Estimated by a model fitted to DFT

YF3 in Pnma, Ga on interstitial sites, q = +1, orthorhombic by estimated r2SCAN → diffusion barrier 1.23 eV
rutile (TiO2), S on O's site next to Si on Ti's site by ML-predicted HSE06 (remark: shallow levels aren't counted) → position of the +4/+2 level above the VBM 1.44 eV
wurtzite GaN, Cl-on-N substitution directly beside a single Ga vacancy by estimated HSE06 (remark: shallow levels aren't counted) → ε(+1/0) referenced to the valence band edge 1.01 eV
monoclinic HfO2 in P21/c, P on Hf's site next to interstitial Cu by ML-predicted HSE06 (remark: shallow levels aren't counted) → +2/0 thermodynamic level (from VBM) 3.59 eV
C in Fd-3m, interstitial cobalt beside substitutional arsenic on the carbon sublattice by estimated HSE06 (remark: shallow levels aren't counted) → +1/0 thermodynamic level (from VBM) 2.9 eV
wurtzite ZnO in P63mc, complex of Si replacing a Zn atom and a Na atom at an interstitial site by ML-HSE06 → pair binding energy at total charge +3 -1.04 eV
cubic In2O3, nearest-neighbor pair of S substituting for O and Al on the In site by surrogate HSE06 (remark: shallow levels aren't counted) → thermodynamic +6/+4 level above the valence band 0.69 eV
MgO, Lu_i in the +1 charge state, rock-salt by estimated r2SCAN → migration energy 1.81 eV